Learned estimates of DFT results for known or invented materials (not first-principles results):

Calculations on Co4Mg9La11 [Cmmm, No. 65] with ML-DFT (r2SCAN) yield a plasma energy of 1.90 eV.
With ML-DFT (r2SCAN), we obtain for BaW2O11Se2 [Cmc21, No. 36] a static dielectric constant ε_0 of 16.8.
Calculations on CaCO3(10−14) (calcite structure) with a W(110) overlayer with ML-r2SCAN+rVV10 with HSE06 band edges yield an n-type SBH of 3.24 eV.
Calculations on a substitutional Sb impurity at the Mo site (Sb_Mo) in GaMo2CuSe4 [I-42m, No. 121] with ML-r2SCAN with HSE06 band edges (remark: further charges may be stable) yield an ε(1+/0) − E_v of 0.53 eV.
With ML-DFT (r2SCAN), we obtain for BaCa2WN4 [Pbca] a high-frequency relative permittivity of 5.05.
With ML-r2SCAN+rVV10, we obtain for a film of Fm-3m Rh(110) on P42/mnm MoO2(100) (remark: this method failed a lab check) a W_sep of 2.13 J/m^2.
Calculations on Co2Ba [P6/mmm, No. 191] with ML-DFT (r2SCAN) (remark: without LO-TO splitting) yield a highest-frequency Γ mode without LO–TO splitting of 261 1/cm.
With ML-HSE06 with spin–orbit coupling, we obtain for Al0.0625Ga0.9375P/GaAs0.4375P0.5625 on In0.3125Ga0.6875P(001) (remark: this method failed a lab check) a valence band discontinuity ΔE_v (positive if higher in Al0.0625Ga0.9375P) of -0.17 eV.
With ML-DFT (r2SCAN), we obtain for PdCa2 [Cmcm, No. 63] a plasma energy of 3.18 eV.
With ML-DFT (r2SCAN), we obtain for Al at infinite dilution in W [Pm-3n, No. 223] an enthalpy of dissolution of the solute from its elemental form of 0.01 eV.
With ML-r2SCAN+rVV10, we obtain for a-Nb0.7Ti0.24P0.06Ox (remark: a learned potential made the glass) a ρ of 4.08 g/cc.
With an ML model of a dielectric-dependent hybrid with spin–orbit coupling, we obtain for β-Al0.25In0.25Ga1.5O3/β-Al1.5In0.25Ga0.25O3 on β-Ga2O3(−201) (remark: this method failed a lab check) a conduction band discontinuity ΔE_c (positive if higher in β-Al1.5In0.25Ga0.25O3) of 0.88 eV.